Values estimated by a neural network for known or invented materials (not simulated directly)

crystal & space group & case & functional & remark & result \\
\hline
KZnGeO$_2$(BO$_3$) & P2$_1$2$_1$2$_1$ & - & ML-hybrid DFT (HSE06) & - & estimated VBM–CBM gap 5.16 eV \\
tetraarsenic triselenide & Pnnm & - & ML-r2SCAN+rVV10 & without LO-TO splitting & top zone-centre optical mode 288 1/cm \\
Fe$_2$RhHfTaO$_8$ & C2 & (100)-oriented surface & ML-DFT (r2SCAN) & - & ionization potential (IP) 4.09 eV \\
Ni$_3$Hg$_2$C$_2$ & R-3m & (0001)-oriented surface & an ML model of the study of adsorption in HSE06 (starting from r2SCAN's structures) & - & hydrogen adsorption energy calculated with the HSE06 hybrid functional 0.20 eV \\
srilankite ZrTi$_2$O$_6$ & - & - & ML-r2SCANh & without LO-TO splitting & top zone-centre optical mode 845 1/cm \\
Na$_5$CoO$_2$Se & P4/mmm & neutral vacant Co site, μ_Co at the Co-rich limit & ML-DFT (r2SCAN) & - & E$_{form}$ 1.29 eV \\
rhombohedral Sb$_2$Te$_3$(0001) on cubic CuCl(110) & - & - & ML-r2SCAN+rVV10 with HSE06 band edges & - & valence band offset ΔE$_v$ (positive if lower in CuCl) 0.55 eV \\
Ta$_{22.5}$Si$_{4.1}$Ti$_3$O$_{70.4}$ glass & - & - & ML-r2SCAN+rVV10 & a learned potential made the glass & E$_{form}$ -3.04 eV atom⁻¹ \\
P-4m2 AlGaAs2(100) [zincblende (110)] on Pnnm RuP2(101) & - & - & ML-r2SCAN+rVV10 & this method failed a lab check & work of separation per unit area 1.68 J m⁻² \\
Mg15ZnS16 & P-42m & - & ML-DFT (r2SCAN) & - & clamped-ion dielectric permittivity ε(∞) 3.87 \\
BeZn$_9$PtSe$_6$S$_6$ & C222$_1$ & - & ML-r2SCAN+rVV10 & - & modulus of rigidity (G) 30.2 GPa \\
Ti$_4$(CO$_3$)Cl$_6$·H$_2$O & P2$_1$/m & - & ML-r2SCAN and r2SCAN+rVV10 & - & clamped-ion dielectric permittivity ε(∞) 3.92 \\
Cr$_4$Al$_{11}$ & P-1 & Al–Cr exchange defect, charge: 0 & ML-DFT (r2SCAN) & - & energy cost of swapping two nearby atoms 0.95 eV \\
MgSbSeI & Pmc2$_1$ & - & ML-HSEsol & without LO-TO splitting & top zone-centre optical mode 282 1/cm \\
Mn4AsTe3 & P-6m2 & - & ML-DFT (r2SCAN) & - & formation enthalpy -0.45 eV atom⁻¹ \\
magnesium silicon nitride & I-42d & (110)-oriented surface, from the bulk band edges & ML-hybrid DFT (HSE06) & - & ionization potential (IP) 6.58 eV \\
CaGeO$_3$/K$_{0.5}$Ag$_{0.5}$Ta$_{0.25}$Nb$_{0.75}$O$_3$, coherently strained to (001)-oriented LSAT & - & - & an ML model of a dielectric-dependent hybrid with spin–orbit coupling & this method failed a lab check & valence band offset ΔE$_v$ (positive if lower in K$_{0.5}$Ag$_{0.5}$Ta$_{0.25}$Nb$_{0.75}$O$_3$) -0.85 eV \\
Rb$_2$Mg$_3$Se$_4$ & Ibam & - & ML-r2SCAN+rVV10 & without LO-TO splitting & top zone-centre optical mode 352 1/cm \\
fcc gallium & - & single indium impurity atom & ML-DFT (r2SCAN) & - & enthalpy of solution from the pure element 0.51 eV \\
Al(111) in contact with Sn-terminated Zr$_2$SnC(0001) & - & - & ML-r2SCAN+rVV10 & this method failed a lab check & interface separation energy 1.85 J m⁻² \\
AgFe$_2$V$_3$O$_{12}$ & Pna2$_1$ & - & ML-hybrid DFT (HSE06) & - & estimated VBM–CBM gap 1.69 eV \\
K2Te2 & P-62m & - & ML-r2SCAN+rVV10 & - & conduction-band effective mass 0.29 m_e \\
K$_2$AgSb & Cmcm & Ba substitutional on K & ML-hybrid DFT (HSE06) & further charges may be stable & charge-state transition level (+1/0) referenced to the VBM 1.65 eV \\
film of tetragonal Fe$_2$B(101) on cubic InP(110) & - & - & ML-r2SCAN+rVV10 & this method failed a lab check & work of separation per unit area 2.02 J m⁻² \\